The ML-estimated elastic stiffness constant C11 of CsMn<sub>5</sub>Se<sub>3</sub>F<sub>6</sub> is on the order of 70 GPa.